# Estimates from a network trained on simulations

Within ML-r2SCAN, amorphous cobalt-niobium-silicon alloy (51 at.% Co, 24 at.% Nb and 25 at.% Si) (remark: a learned potential made the glass) is found to have a density of 7.81 g/cm³.

Within ML-r²SCAN with HSE06 band edges, nitrogen incorporated on the oxygen sublattice (NO) in CaSr$_{7}$S$_{8}$O$_{24}$ [P4] (remark: further charges may be stable) is found to have a transition level above valence band (0/-1) of 2.04 eV.

Within ML-r²SCAN with HSE06's shift, a-La$_{13}$Zr$_{12.6}$Mg$_{8}$Hf$_{4.6}$O$_{61.8}$ (remark: a learned potential made the glass; this method failed a lab check) is found to have an estimated Tauc gap of 5.31 eV.

Zn$_{0.5}$Cd$_{0.5}$S/Hg$_{0.5}$Zn$_{0.5}$S$_{0.875}$Se$_{0.125}$ (substrate: Si(001)) was studied in ML-HSE06 + SOC (remark: this method failed a lab check), where its electron barrier from the first layer into the second equals -0.71 eV.

Within ML-HSE06, Ti$_{4}$Er$_{2}$O$_{11}$ [C2] (remark: 4f levels left out) is found to have an estimated band gap of 4.65 eV.

a-Ti$_{25.5}$La$_{9.4}$O$_{65.1}$ was studied in ML-r²SCAN+rVV10 (remark: a learned potential made the glass), where its Young's modulus equals 108 GPa.

MnMgO$_{2}$ [R$\bar{3}$m] was studied in ML-HSE06, where its electronic permittivity equals 3.68.

the Ba$_{2}$CN$_{2}$Br$_{2}$ (010) surface [C2/m] was studied in ML-r²SCAN+rVV10, where its ionization potential equals 5.24 eV.

Ca in dilute solid solution in Nb was studied in ML-r2SCAN, where its heat of solution from its element equals 2.32 eV.

Al3Sc(111) on TiO2(110) (brookite structure) was studied in ML-r²SCAN+rVV10 (remark: this method failed a lab check), where its work of separation equals 1.44 J/m².

Ge in dilute solid solution in Ca [Im$\bar{3}$m] was studied in ML-r2SCAN, where its heat of solution from its element equals -0.88 eV.

Within ML-r²SCAN+rVV10, Ni(111) on TiSi2(001) (C54 structure) (remark: this method failed a lab check) is found to have a work of separation of 4.45 J/m².

HgBa$_{2}$O$_{2}$Cl$_{2}$ [C2/m] was studied in ML-HSEsol (remark: without LO-TO splitting), where its top optical phonon equals 650 cm⁻¹.

RhSb3 [Im-3] was studied in ML-r2SCAN, where its bulk modulus equals 96 GPa.

Within ML-r2SCAN, AlZn$_{3}$P$_{3}$ [Pnma] (at 300 K) is found to have an isotopically pure lattice thermal conductivity of 2.17 W/(m K).

Within ML-r2SCAN, amorphous cobalt-zirconium-scandium alloy (64 at.% Co, 20 at.% Zr and 16 at.% Sc) (remark: a learned potential made the glass; the modulus is about 15% above a fully relaxed glass's) is found to have a Young's modulus of 104 GPa.

Within ML-r²SCAN+rVV10, perovskite GdScO$_{3}$(001) covered by tetragonal Sr$_{4}$P$_{2}$O(110) (remark: this method failed a lab check) is found to have a work of separation of 0.95 J/m².

Ru$_{2}$NiV$_{3}$S$_{18}$ [P$\bar{1}$] was studied in ML-r2SCAN, where its bulk modulus equals 30.7 GPa.

Within ML-r2SCAN, BaMg$_{2}$ScGe$_{4}$Ir$_{4}$ [P$\bar{3}$m1] is found to have a plasma frequency of 4.05 eV.

Within ML-r²SCAN with HSE06's shift, a-Hf$_{24.4}$La$_{5.8}$Zr$_{4.1}$O$_{65.7}$ (remark: a learned potential made the glass; this method failed a lab check) is found to have an estimated Tauc gap of 5.41 eV.

Barium incorporated on the potassium sublattice (BaK) in Al$_{3}$AgK$_{2}$F$_{12}$ [R$\bar{3}$m] was studied in ML-r²SCAN with HSE06 band edges (remark: further charges may be stable), where its transition level above valence band (+1/0) equals 5.18 eV.

Within ML-r2SCAN, the RuLa$_{3}$Ca$_{2}$ (001) surface [Immm] is found to have a work function of 2.63 eV.

Within ML-r²SCAN+rVV10, Sn in dilute solid solution in Te [R$\bar{3}$m] is found to have a heat of solution from its element of -0.43 eV.

the Fe$_{2}$SrS$_{4}$ (001) surface [Cm] was studied in ML-r2SCAN, where its ionization potential equals 4.96 eV.

PbZrO$_{3}$/PbTi$_{0.25}$Ge$_{0.75}$O$_{3}$ (substrate: SrTiO$_{3}$(001)) was studied in an ML model of a dielectric-dependent hybrid + SOC (remark: this method failed a lab check), where its electron barrier from the first layer into the second equals -0.62 eV.

trigonal Ti$_{3}$O(0001) covered by tetragonal Sr$_{2}$Nb$_{5}$O$_{9}$(001) was studied in ML-r²SCAN+rVV10 (remark: this method failed a lab check), where its work of separation equals 2.80 J/m².

Within ML-r2SCAN, PuLaCs$_{2}$O$_{6}$ [Fm$\bar{3}$m] is found to have a mean electron mass of 22.2 electron masses.

TaNaSiO$_{5}$ [C2/c] was studied in ML-r2SCAN, where its hole mass equals 3.22 m_e.

Within ML-r2SCAN, the KAsF$_{6}$ (01$\bar{1}$2) surface [R$\bar{3}$] (from the bulk band edges) is found to have an ionization potential of 10.11 eV.

A sulfur-on-zinc antisite defect (SZn) in ZnS [P6$_{3}$mc] was studied in ML-r²SCAN with HSE06 band edges (remark: further charges may be stable), where its transition level above valence band (+1/0) equals 0.68 eV.

the tetragonal Co$_{2}$B(101)/antifluorite Mg$_{2}$Si(111) interface was studied in ML-r²SCAN+rVV10 with HSE06 band edges (remark: this method failed a lab check), where its electron barrier equals 0.07 eV.

Within ML-r2SCAN, a-Nb$_{16.6}$Ti$_{6.9}$Sc$_{5.9}$Ba$_{3.3}$O$_{67.4}$ (remark: a learned potential made the glass) is found to have a static dielectric constant of 22.7.